Surrogate-model predictions

According to surrogate HSE06, Pd interstitial carrying total charge +1 in polar orthorhombic HfO2 has a migration barrier of 1.74 eV.
According to ML-predicted HSE06, a carbon vacancy next to a Ni_i interstitial in 3C-SiC (remark: shallow levels aren't counted) has a transition level above valence band (+1/0) of 1.61 eV.